Q: What does ML-r²SCAN+U shifted to the HSE06 gap give for hexagonal KPrCl5 in #193?
A: The birefringence at long wavelengths is 0.29.

Q: What does ML-r²SCAN+rVV10 shifted to the HSE06 gap give for triclinic C22H12N4 in #2?
A: The birefringence at long wavelengths is 1.31.

Task: estimate the ML-r²SCAN shifted to the HSE06 gap result for monoclinic TiNb3Ga2AgO11 in #15.
Answer: birefringence at long wavelengths 0.29

Q: What does ML-r²SCAN shifted to the HSE06 gap give for KPuO(AsO4) in C2/c?
A: The birefringence at long wavelengths is 0.187.

Q: What does ML-r²SCAN shifted to the HSE06 gap give for monoclinic AgTeO3 in #14?
A: The birefringence at long wavelengths is 0.092.

Task: estimate the ML-r²SCAN shifted to the HSE06 gap result for tetragonal Cs2KZrOF5 in #107.
Answer: birefringence at long wavelengths 0.071

Task: estimate the ML-r²SCAN+U shifted to the HSE06 gap result for BaLa2Cu2Ni3O10 in Pnma.
Answer: birefringence at long wavelengths 0.32

Task: estimate the ML-r²SCAN+rVV10 shifted to the HSE06 gap result for tetragonal Tl3ScBr4 in #139.
Answer: birefringence at long wavelengths 0.108

Task: estimate the ML-r²SCAN+rVV10 shifted to the HSE06 gap result for C9H8N3O5SeV in P-1.
Answer: birefringence at long wavelengths 0.46

Q: What does ML-r²SCAN+rVV10 shifted to the HSE06 gap give for monoclinic B24C3O2 in #8?
A: The birefringence at long wavelengths is 0.055.

Q: What does ML-r²SCAN shifted to the HSE06 gap give for rhombohedral NaMn(CN)3 in #148?
A: The birefringence at long wavelengths is 0.36.

Q: What does ML-r²SCAN+rVV10 shifted to the HSE06 gap give for RbK3Na4Cl8 in R-3m?
A: The birefringence at long wavelengths is 0.0022.

Q: What does ML-r²SCAN shifted to the HSE06 gap give for monoclinic K2CdP4O12 in #9?
A: The birefringence at long wavelengths is 0.0117.

Q: What does ML-r²SCAN+rVV10 shifted to the HSE06 gap give for C6H4Cl8B2P4 in P21/c?
A: The birefringence at long wavelengths is 0.102.

Task: estimate the ML-r²SCAN+rVV10 shifted to the HSE06 gap result for monoclinic As13H20O5 in #4.
Answer: birefringence at long wavelengths 0.116

Q: What does ML-r²SCAN shifted to the HSE06 gap give for trigonal CaTa2O4 in #150?
A: The birefringence at long wavelengths is 0.64.